Estimates, from a fitted model

compound | ML-estimated heat of formation [eV/at.]
Rb1 Se2 Tm1 = -1.96
F1 Ga1 Se4 Sr3 = -2.18
B3.7998Co0.4222C = -0.14
NiWSe4 = -0.41
Hf1 Si3 = -0.46
Br6 Er1 Na3 = -1.98
Fe1 Ru2 Si1 = -0.37
Ag2P = 0.02
RbCdI3 = -1.13
B2 Ba1 C2 Mn1 O10 = -2.23
Au2 Ba1 Ni4 O8 = -1.18
CuSO3 (Pnma) = -1.14
Ru3 Si2 = -0.48
monoclinic F6 Mn1 Rb3 (No. 14) = -2.99
Co2 Hf2 In1 = -0.42
Br1 I1 Sr1 = -2.24
tetragonal Ba1 Br4 Sn1 (No. 129) = -1.66
Ca6GdP5O20 = -3.30
orthorhombic Mn1 Mo2 O5 (No. 60) = -2.05
In6Re4O23 = -1.71
Ag1 Tl2 = 0.03
Li4Ca3CoGe (Pnna) = -0.26
Ag1 Hf1 = -0.13
In2S1.2Te1.8 = -0.54